Estimated by a model fitted to DFT

## zircon-type HfSiO4, nearest-neighbor pair of substitutional W on the Hf sublattice and Re replacing a Si atom
ML-estimated HSE06 results
remark: shallow levels aren't counted
location of ε(+1/0) above the valence band edge: 4.16 eV

## monoclinic Ga2O3, lithium in place of one gallium atom paired with an oxygen interstitial
ML-predicted HSE06 results
remark: shallow levels aren't counted
+1/0 thermodynamic level (from VBM): 1.24 eV

## rock-salt MgO, As on O's site next to Se on O's site
estimated HSE06 results
remark: shallow levels aren't counted
transition level above valence band (+5/+4): 0.29 eV

## alpha-Al2O3, Be atom occupying an Al site next to substitutional Be on the Al sublattice
estimated HSE06 results
remark: shallow levels aren't counted
transition level above valence band (+1/0): 1 eV

## monoclinic ZrO2, nearest-neighbor pair of a Cr atom at an interstitial site and Cd at a Zr site
ML-predicted HSE06 results
remark: shallow levels aren't counted
+3/+2 ionization level above the VBM: 0.36 eV

## anatase (TiO2), nearest-neighbour pair of I occupying one O site and one As atom in place of a host O atom
ML-estimated HSE06 results
remark: shallow levels aren't counted
transition level above valence band (+4/+2): 2.29 eV

## fluorite CaF2, Ta occupying one Ca site paired with a single O atom replacing F at nearest-neighbour distance
ML-estimated HSE06 results
remark: shallow levels aren't counted
+3/+2 ionization level above the VBM: 2 eV

## germanium, Te_Ge substitutional defect and one C atom in place of a host Ge atom on neighbouring sites
surrogate HSE06 results
remark: shallow levels aren't counted
+1/0 thermodynamic level (from VBM): 0.5 eV

## rhombohedral LaAlO3 in R-3c, In_La-Sc_Al complex
estimated HSE06 results
remark: shallow levels aren't counted
+2/+1 level, VBM-referenced: 0.22 eV

## w-AlN, complex of C on the N site and a Zn atom occupying an Al site
estimated HSE06 results
remark: shallow levels aren't counted
ε(+2/0) − E_V: 1.11 eV

## zinc-blende GaAs, S_As-Li_i complex
ML-HSE06 results
remark: shallow levels aren't counted
transition level above valence band (+2/0): 1.14 eV

## wurtzite ZnO, substitutional C on the Zn site in the first coordination shell of the Na_i defect
ML-HSE06 results
remark: shallow levels aren't counted
+3/+1 thermodynamic level (from VBM): 1.71 eV

## rutile GeO2, La at a site normally held by Ge with C on the O sublattice as its nearest neighbour
estimated HSE06 results
remark: shallow levels aren't counted
ε(0/-1) above the valence band maximum: 2.8 eV

## monoclinic HfO2, first-neighbour pair formed by Si substituting for Hf and one P atom in place of a host Hf atom
ML-estimated HSE06 results
remark: shallow levels aren't counted
transition level above valence band (-3/-4): 5.37 eV

## Hf0.5Zr0.5O2 in hafnia's polar orthorhombic form, with Hf and Zr in alternate (001) planes, F atom at an interstitial site next to interstitial Na
ML-HSE06 results
remark: shallow levels aren't counted
+1/0 level relative to the VBM: 1.03 eV

## wurtzite GaN in P63mc, nearest-neighbour pair of Se occupying one N site and a single P atom replacing N
estimated HSE06 results
remark: shallow levels aren't counted
location of ε(+2/+1) above the valence band edge: 0.03 eV